Output of a DFT surrogate for real and hypothetical materials

Crystal  Method  Remark  Young's modulus [GPa]
amorphous Fe70Si24Zr6  ML-r²SCAN  a learned potential made the glass; the modulus is about 15% above a fully relaxed glass's  154
Zr0.92Ta0.08O2.04 glass  ML-r²SCAN+rVV10  a learned potential made the glass  137
non-crystalline Ti0.64Y0.29P0.07  ML-r²SCAN  a learned potential made the glass; the modulus is about 15% above a fully relaxed glass's  68
amorphous Si94Na4Hf2 oxide  ML-r²SCAN+rVV10  a learned potential made the glass  67